Values estimated by a neural network for known or invented materials (not first-principles results):

Rh6Nb4O19 [I23]
functional: ML-r2SCAN
estimated energy band gap: 0.78 eV